Estimates for ideal, clean interfaces

Crystal  Functional  Remark  Ideal work of separation [J m⁻²]
MAX-phase Ti₂AlN(0001) on a SiO₂(001) [P4₁2₁2] substrate  ML-predicted r2SCAN+rVV10  this method failed a lab check: work of separation  3.1
hexagonal Cd(101̄0) on a hexagonal Ru(101̄1) substrate  ML-predicted r2SCAN+rVV10  -  3
trigonal CaI₂(0001) on a monoclinic BiO₂(100) substrate  ML-predicted r2SCAN+rVV10  -  0.2